## tetragonal Cu₄Pd₅Mo [P4/mmm]
ML-DFT-r2SCAN results
resistivity times mean free path along worst axis: 16 ×10⁻¹⁶ Ω m²

## Sc4Zn3Si [Pmm2]
ML-DFT-r2SCAN results
resistivity times mean free path along worst axis: 37 ×10⁻¹⁶ Ω m²

## monoclinic Ca₃CuS₈ [C2/m]
ML-DFT-r2SCAN results
resistivity times mean free path along worst axis: 134 ×10⁻¹⁶ Ω m²

## hexagonal GaZrB₄ [P6/mmm]
ML-DFT-r2SCAN results
resistivity times mean free path along worst axis: 16 ×10⁻¹⁶ Ω m²

## rhombohedral Fe₄ScP₄ [R3m]
ML-DFT-r2SCAN results
resistivity times mean free path along worst axis: 70 ×10⁻¹⁶ Ω m²

## Ca4Mg2Ti2Co3Ag3 [P-4m2]
ML-DFT-r2SCAN results
resistivity times mean free path along worst axis: 57 ×10⁻¹⁶ Ω m²

## Sc6P5S [C2/m]
ML-DFT-r2SCAN results
resistivity times mean free path along worst axis: 30 ×10⁻¹⁶ Ω m²

## SrCa2Ag2Sn2 [R-3m]
ML-DFT-r2SCAN results
resistivity times mean free path along worst axis: 208 ×10⁻¹⁶ Ω m²

## CuPdTe3 [R-3m]
ML-r²SCAN+rVV10 results
resistivity times mean free path along worst axis: 19 ×10⁻¹⁶ Ω m²

## orthorhombic Ga₃AuBa₂ [Fmmm]
ML-DFT-r2SCAN results
resistivity times mean free path along worst axis: 57 ×10⁻¹⁶ Ω m²

## tetragonal Co₈Ge [I4/mmm]
ML-DFT-r2SCAN results
resistivity times mean free path along worst axis: 11 ×10⁻¹⁶ Ω m²

## monoclinic RuCr₁₂Ge₃ [C2/m]
ML-DFT-r2SCAN results
resistivity times mean free path along worst axis: 56 ×10⁻¹⁶ Ω m²

## tetragonal CuPtRh₂ [I-4m2]
ML-DFT-r2SCAN results
resistivity times mean free path along worst axis: 13 ×10⁻¹⁶ Ω m²

## monoclinic Pt₄Zr₃Ge₂ [C2/m]
ML-DFT-r2SCAN results
resistivity times mean free path along worst axis: 42 ×10⁻¹⁶ Ω m²

## CdIn3Ge9Sb2Se2 [P63/mmc]
ML-r²SCAN+rVV10 results
resistivity times mean free path along worst axis: 124 ×10⁻¹⁶ Ω m²

## orthorhombic Cu₂₄Al₇Sb₂As₃ [Pnma]
ML-DFT-r2SCAN results
resistivity times mean free path along worst axis: 42 ×10⁻¹⁶ Ω m²

## orthorhombic Zn₃AgSm₂ [Fmmm]
ML-DFT-r2SCAN results
resistivity times mean free path along worst axis: 17 ×10⁻¹⁶ Ω m²

## Ni3Pt12Zn [P4/mmm]
ML-DFT-r2SCAN results
resistivity times mean free path along worst axis: 10 ×10⁻¹⁶ Ω m²

## tetragonal Ni₂PuSi₂ [I4/mmm]
ML-DFT-r2SCAN results
resistivity times mean free path along worst axis: 18 ×10⁻¹⁶ Ω m²

## orthorhombic NiLuGe [Pnma]
ML-DFT-r2SCAN results
resistivity times mean free path along worst axis: 22 ×10⁻¹⁶ Ω m²

## orthorhombic La₄ScP₅ [Immm]
ML-r²SCAN+rVV10 results
resistivity times mean free path along worst axis: 420 ×10⁻¹⁶ Ω m²

## orthorhombic Ag₁₀NiCuLa₆Sr₆ [Immm]
ML-DFT-r2SCAN results
resistivity times mean free path along worst axis: 26 ×10⁻¹⁶ Ω m²

## tetragonal SnRh₂CaGe [P4/nmm]
ML-DFT-r2SCAN results
resistivity times mean free path along worst axis: 28 ×10⁻¹⁶ Ω m²

## rhombohedral Ni₃Mn [R-3m]
ML-DFT-r2SCAN results
resistivity times mean free path along worst axis: 11 ×10⁻¹⁶ Ω m²

## La2Pd4GeAs3 [P-4m2]
ML-DFT-r2SCAN results
resistivity times mean free path along worst axis: 34 ×10⁻¹⁶ Ω m²

## trigonal Ga₃Fe₄Nb₂ [P-3m1]
ML-DFT-r2SCAN results
resistivity times mean free path along worst axis: 29 ×10⁻¹⁶ Ω m²

## triclinic TlRhPt₃ [P-1]
ML-DFT-r2SCAN results
resistivity times mean free path along worst axis: 20 ×10⁻¹⁶ Ω m²

## Ba2NiAl [P4/mmm]
ML-DFT-r2SCAN results
resistivity times mean free path along worst axis: 46 ×10⁻¹⁶ Ω m²

## Sr2PtZn2 [C2/m]
ML-DFT-r2SCAN results
resistivity times mean free path along worst axis: 32 ×10⁻¹⁶ Ω m²

## orthorhombic Nb₅Ge [Cmmm]
ML-DFT-r2SCAN results
resistivity times mean free path along worst axis: 16 ×10⁻¹⁶ Ω m²

## tetragonal SnAg₄ [I4/m]
ML-DFT-r2SCAN results
resistivity times mean free path along worst axis: 14 ×10⁻¹⁶ Ω m²

## tetragonal GeMnPd₁₄ [P4/mmm]
ML-DFT-r2SCAN results
resistivity times mean free path along worst axis: 12 ×10⁻¹⁶ Ω m²